These calculated values have been blurred a little, so none is exact.

For reference, the approximate HSE06 3D migration energy barrier Em for migration of the Cd_Zn–V_Zn pair in ZnTe (F4̄3m, zinc-blende, q=-2) is 0.9 eV.
Question: For platinum hopping between interstitial positions in ZnO (P6₃mc, wurtzite, q=+1, unpaired electrons: 1), what is the migration energy in the (0 0 1) plane in approximate HSE06? Answer: about 0.7 eV.
Estimated 3D migration energy barrier Em for Te migration by the vacancy mechanism in Ge (Fd-3m, diamond-cubic, on Ge's site, paired with a vacancy of Ge, charge -2) (approximate r2SCAN): about 1.18 eV.
Approximate r2SCAN puts the 3D migration energy barrier Em for zinc hopping between interstitial positions in GaAs (F4̄3m, zinc-blende, q=0) at 0.72 eV.
